Machine-learning estimates, not calculations

Calculations on interstitial I diffusion in Sc2O3 in Ia-3, #206 (bixbyite, +3 charge state) with estimated HSE06 hybrid DFT yield a migration barrier of 1.88 eV. With ML-r2SCAN meta-GGA, we obtain for Mn migration by the interstitial mechanism in HfO2 in Pca21 (polar orthorhombic, charge +1) a migration barrier of 2.35 eV. With ML-estimated r2SCAN meta-GGA, we obtain for vacancy-assisted diffusion of substitutional Fe on Mg sites in MgO in Fm-3m, #225 (rock-salt, -3 charge state) a migration barrier of 1.8 eV. Calculations on vacancy-assisted diffusion of substitutional H on Ni sites in NiSi in Pnma, #62 (orthorhombic) with ML-estimated r2SCAN meta-GGA yield a migration barrier of 1.58 eV. With surrogate HSE06 hybrid DFT, we obtain for vacancy-assisted diffusion of substitutional Re on Ga sites in GaN in P63mc, #186 (wurtzite, +1 charge state) a migration barrier of 3.05 eV. Calculations on interstitial In diffusion in SnO in P4/nmm, #129 (tetragonal, +3 charge state) with ML-estimated r2SCAN meta-GGA yield a migration barrier of 0.79 eV. With ML-predicted HSE06 hybrid DFT, we obtain for interstitial Pd diffusion in SnO2 in P42/mnm, #136 (rutile, neutral) a migration barrier of 0.33 eV. Calculations on La migration by the vacancy mechanism in SiC in F-43m (3C, on C's site, paired with a vacancy of C, charge -2) with estimated HSE06 hybrid DFT yield a migration barrier of 4.96 eV.